Estimates for ideal, clean interfaces

Pm-3m YbHg(100) on R-3c LaAlO3(10-14); surrogate r2SCAN+rVV10 (remark: this method failed a lab check: work of separation); work of separation: 1.53 J/m²
hexagonal Sc₅Ge₃(10-10) deposited on cubic BaMoO₃(110); surrogate r2SCAN+rVV10; work of separation: 2.93 J/m²
Fm-3m NbC(100) on Pm-3m BaMoO3(100); surrogate r2SCAN+rVV10; work of separation: 1.63 J/m²
P4/mmm FePt(101) on Pnma Ca2SiO4(100); surrogate r2SCAN+rVV10 (remark: this method failed a lab check: work of separation); work of separation: 0.56 J/m²
hexagonal Ti(0001) deposited on hexagonal Tm(0001); surrogate r2SCAN+rVV10; work of separation: 3.21 J/m²
tetragonal Ba₂Nb₅O₉(001) deposited on cubic FeRh(100); surrogate r2SCAN+rVV10; work of separation: 3.34 J/m²
bcc Ta(110) deposited on orthorhombic Rb₂S₃(110); surrogate r2SCAN+rVV10 (remark: this method failed a lab check: work of separation); work of separation: 1.65 J/m²
hexagonal YCuO₂(11-20) deposited on cubic PrN(100); surrogate r2SCAN+rVV10; work of separation: 0.96 J/m²